Predictions of a model fitted to DFT for real and hypothetical materials:

ML-r2SCAN+rVV10 gives hexagonal Mo2GaC(0001) on top of monoclinic HfZrO4(10-2) [ferroelectric hafnia (210)] a shortest interatomic distance across the interface of 2.07 Å.